ML estimates for known or invented materials (not simulated directly)

Calculations on Y2AgAl4Ge3 (space group P-4m2) with ML-r²SCAN yield an ωp of 4.33 eV.
Calculations on Ti3V2Pb5S4O6 (space group P1) with ML-r2SCAN+U yield an ωp of 1.77 eV.